# Output of a DFT surrogate for known or invented materials (not simulated directly)

Compound, Space group, Theory, Workfunction [eV]
InGa7Ca2As3 (112) surface, No. 119, ML-r2SCAN meta-GGA, 4.0
Zn5PdY6 (011) surface, No. 71, ML-r2SCAN meta-GGA, 3.2